Estimates, from a fitted model

For each compound: ML-estimated band gap [eV]; ML-estimated formation enthalpy [eV/atom]
Ba2LaInTe5: 1.43, -1.5
trigonal Ba0.95Sr0.05I2 (P-3m1): 5.32, -2.1
RbTi0.34W1.66O6: 3.32, -2.4
Al1.7Ga0.3O3: 7.98, -3.3
Cs0.6Rb2.4Mo2Br9: 2.37, -1.4
Zr3V2Hg4N10: 1.72, -0.66
Zn3Ag2S4O12: 4.38, -1.3
La0.95Pr0.05Br1.09I1.91: 3.80, -2.0
Sn0.96Ni0.04B2O3F2: 4.92, -2.5
CaMgSO: 4.82, -2.6
PLaGeO4: 4.07, -2.7
Na3Nb2AsSe11: 1.52, -0.72
Zn0.92Al0.08S: 3.59, -1.1
Ge3K2MgSe8: 2.21, -0.79
CsAg2Bi0.3La0.7S3: 1.74, -1.1
K4Bi8Hg3As2S20 (Aea2): 1.56, -0.49